Surrogate-model predictions

{"compound": "cubic ZnCr₂O₄(100)/hexagonal InN(112̄0)", "method": "surrogate r2SCAN+rVV10", "work of separation W_sep [J/m²]": 2.28}
{"compound": "cubic NbN(100)/tetragonal MgF₂(100)", "method": "surrogate r2SCAN+rVV10", "remark": "this method failed a lab check: work of separation", "work of separation W_sep [J/m²]": 1}
{"compound": "hexagonal TaB₂(101̄1)/tetragonal AgInS₂(101)", "method": "surrogate r2SCAN+rVV10", "remark": "this method failed a lab check: work of separation", "work of separation W_sep [J/m²]": 1.13}
{"compound": "tetragonal TaTe₄(100)/cubic ZrN(100)", "method": "surrogate r2SCAN+rVV10", "work of separation W_sep [J/m²]": 1.04}
{"compound": "Pca21 HfO2(100) on Fm-3m CaO(100)", "method": "surrogate r2SCAN+rVV10", "work of separation W_sep [J/m²]": 1.46}
{"compound": "tetragonal NbPd₃(112)/tetragonal In(001)", "method": "surrogate r2SCAN+rVV10", "work of separation W_sep [J/m²]": 2.48}
{"compound": "orthorhombic Sr₂Nb₂O₇(010)/cubic Cu₃TaSe₄(110)", "method": "surrogate r2SCAN+rVV10", "work of separation W_sep [J/m²]": 0.69}
{"compound": "TaN(101̄0) (P6̄m2)/rhombohedral Sr₂NI(101̄4)", "method": "surrogate r2SCAN+rVV10", "remark": "this method failed a lab check: work of separation", "work of separation W_sep [J/m²]": 0.73}